1. Rb4Mn6Cd3Ga3Ag3Se17 (space group Cm): ML-DD-r2SCANH with spin-orbit coupling estimated band gap Eg 2.18 eV
2. B2 P1 Pt8 (space group C2/m, No. 12): ML-r2SCAN meta-GGA G 44.1 GPa
3. strontium titanate–Ca0.5Pb0.5Hf0.75Ti0.25O3 heterointerface, (001) orientation, at the in-plane lattice constant of AgTaO3: an ML model of a dielectric-dependent hybrid with spin–orbit coupling (remark: this method failed a lab check) conduction band step from the first layer to the second layer 0.87 eV
4. Bi1 Dy1 Pd1 (space group F-43m, No. 216), interstitial hydrogen: ML-r2SCAN with HSE06 band edges (remark: further charges may be stable; 4f levels left out) charge-state transition level (0/-) referenced to the VBM 0.00 eV